Output of a DFT surrogate (not first-principles results):

| formula | space group | functional | estimated band-gap energy [eV] |
|---|---|---|---|
| Sr4Pd3Zn | Pmm2 | ML-r²SCAN | 0.00 |